Task: estimate the ML-r2SCAN+rVV10 with HSE06 band edges result for the cubic KMgH3(100)/rhombohedral CaSnO3(0001) heterointerface.
Answer: valence-band offset (KMgH3 minus CaSnO3) 2.21 eV

Q: What does ML-r2SCAN+rVV10 with HSE06 band edges give for the orthorhombic GeSe(001)/orthorhombic BaZnF4(110) heterointerface?
A: The valence-band offset (GeSe minus BaZnF4) is 3.66 eV.

Task: estimate the ML-r2SCAN+rVV10 with HSE06 band edges result for P-62m SrAs(10-10) on P63/mmc MoS2(0001).
Answer: valence-band offset (SrAs minus MoS2) 0.74 eV

Q: What does ML-r2SCAN+rVV10 with HSE06 band edges give for P42/nmc ZrO2(101) on R-3 MgPdF6(21-3-2)?
A: The valence-band offset (ZrO2 minus MgPdF6) is 2.14 eV.

Task: estimate the ML-r2SCAN+rVV10 with HSE06 band edges result for the orthorhombic BaCO3(001)/tetragonal SnO2(100) heterointerface.
Answer: valence-band offset (BaCO3 minus SnO2) 2.27 eV

Task: estimate the ML-r2SCAN+rVV10 with HSE06 band edges result for the tetragonal ZnSnAs2(100)/cubic AlAs(100) heterointerface.
Answer: valence-band offset (ZnSnAs2 minus AlAs) 0.70 eV

Q: What does ML-r2SCAN+rVV10 with HSE06 band edges give for the cubic KCl(100)/tetragonal CuInSe2(103) heterointerface?
A: The valence-band offset (KCl minus CuInSe2) is -2.77 eV.

Q: What does ML-r2SCAN+rVV10 with HSE06 band edges give for the trigonal BaSb2O6(10-12)/monoclinic Te2O5(001) heterointerface?
A: The valence-band offset (BaSb2O6 minus Te2O5) is -0.48 eV.

Q: What does ML-r2SCAN+rVV10 with HSE06 band edges give for the tetragonal LaOF(101)/tetragonal CuAlS2(110) heterointerface?
A: The valence-band offset (LaOF minus CuAlS2) is -2.11 eV.

Q: What does ML-r2SCAN+rVV10 with HSE06 band edges give for the tetragonal BaS3(001)/trigonal MgO2H2(0001) heterointerface?
A: The valence-band offset (BaS3 minus MgO2H2) is -0.76 eV.

Task: estimate the ML-r2SCAN+rVV10 with HSE06 band edges result for the tetragonal CuBSe2(101)/orthorhombic ZnAs(100) heterointerface.
Answer: valence-band offset (CuBSe2 minus ZnAs) -0.19 eV

Task: estimate the ML-r2SCAN+rVV10 with HSE06 band edges result for Pa-3 PtAs2(110) on F-43m InP(110).
Answer: valence-band offset (PtAs2 minus InP) 0.53 eV

Task: estimate the ML-r2SCAN+rVV10 with HSE06 band edges result for I4/mmm RbAgO(110) on F-43m InP(110).
Answer: valence-band offset (RbAgO minus InP) -0.68 eV

Task: estimate the ML-r2SCAN+rVV10 with HSE06 band edges result for Fm-3m PbS(110) on I-42d AgInSe2(110).
Answer: valence-band offset (PbS minus AgInSe2) 0.37 eV

Task: estimate the ML-r2SCAN+rVV10 with HSE06 band edges result for the orthorhombic BaBr2(001)/orthorhombic Si2N2O(110) heterointerface.
Answer: valence-band offset (BaBr2 minus Si2N2O) -0.21 eV

Q: What does ML-r2SCAN+rVV10 with HSE06 band edges give for the orthorhombic YScO3(001)/orthorhombic P(010) heterointerface?
A: The valence-band offset (YScO3 minus P) is -2.45 eV.

Task: estimate the ML-r2SCAN+rVV10 with HSE06 band edges result for the rhombohedral MgTiO3(01-12)/cubic Cu3NbSe4(110) heterointerface.
Answer: valence-band offset (MgTiO3 minus Cu3NbSe4) -2.64 eV

Task: estimate the ML-r2SCAN+rVV10 with HSE06 band edges result for the cubic ZnS(110)/orthorhombic Ba2ZnSb2(011) heterointerface, coincidence cell 2.
Answer: valence-band offset (ZnS minus Ba2ZnSb2) -2.11 eV

Task: estimate the ML-r2SCAN+rVV10 with HSE06 band edges result for the hexagonal WS2(0001)/HfO2(010) (Pbca) heterointerface.
Answer: valence-band offset (WS2 minus HfO2) 3.04 eV

Q: What does ML-r2SCAN+rVV10 with HSE06 band edges give for the tetragonal Sr4P2O(001)/cubic GaP(110) heterointerface?
A: The valence-band offset (Sr4P2O minus GaP) is 0.18 eV.

Q: What does ML-r2SCAN+rVV10 with HSE06 band edges give for the tetragonal InGaSb2(100) [zincblende (110)]/trigonal CaZn2P2(10-11) heterointerface?
A: The valence-band offset (InGaSb2 minus CaZn2P2) is 0.15 eV.

Task: estimate the ML-r2SCAN+rVV10 with HSE06 band edges result for the rhombohedral GeSb2Te4(0001)/InSe(0001) (P-6m2) heterointerface.
Answer: valence-band offset (GeSb2Te4 minus InSe) 0.94 eV

Q: What does ML-r2SCAN+rVV10 with HSE06 band edges give for the cubic KCl(100)/monoclinic V2O5(001) heterointerface?
A: The valence-band offset (KCl minus V2O5) is 1.76 eV.

Q: What does ML-r2SCAN+rVV10 with HSE06 band edges give for the hexagonal Si3N4(10-10)/orthorhombic HfGeTe4(010) heterointerface?
A: The valence-band offset (Si3N4 minus HfGeTe4) is -1.89 eV.

Task: estimate the ML-r2SCAN+rVV10 with HSE06 band edges result for Fm-3m SrCl2(110) on I4/mmm Ba2ZnN2(001).
Answer: valence-band offset (SrCl2 minus Ba2ZnN2) -4.16 eV

Q: What does ML-r2SCAN+rVV10 with HSE06 band edges give for Cmcm La3TaO7(100) on R-3c Al2O3(01-12)?
A: The valence-band offset (La3TaO7 minus Al2O3) is 1.19 eV.

Q: What does ML-r2SCAN+rVV10 with HSE06 band edges give for the tetragonal TeO2(110)/orthorhombic BiVO4(010) heterointerface?
A: The valence-band offset (TeO2 minus BiVO4) is 0.95 eV.

Task: estimate the ML-r2SCAN+rVV10 with HSE06 band edges result for the cubic NaBr(110)/monoclinic As2Te3(100) heterointerface.
Answer: valence-band offset (NaBr minus As2Te3) -2.02 eV

Q: What does ML-r2SCAN+rVV10 with HSE06 band edges give for the trigonal HfS2(0001)/rhombohedral ZrCl2(0001) heterointerface?
A: The valence-band offset (HfS2 minus ZrCl2) is -1.56 eV.

Task: estimate the ML-r2SCAN+rVV10 with HSE06 band edges result for I-42d SiO2(001) on R-3m CuAlO2(01-12).
Answer: valence-band offset (SiO2 minus CuAlO2) -3.38 eV

Q: What does ML-r2SCAN+rVV10 with HSE06 band edges give for Fm-3m CaF2(111) on R-3m B6As(01-12)?
A: The valence-band offset (CaF2 minus B6As) is -4.72 eV.

Task: estimate the ML-r2SCAN+rVV10 with HSE06 band edges result for the tetragonal ZrO2(101)/orthorhombic RuGa2(010) heterointerface.
Answer: valence-band offset (ZrO2 minus RuGa2) -4.17 eV